tetragonal CaSrTi2O5 (space group P4/mmm, tetragonal)
functional: ML-r2SCAN
speed of sound (transverse waves): 4.2 km s⁻¹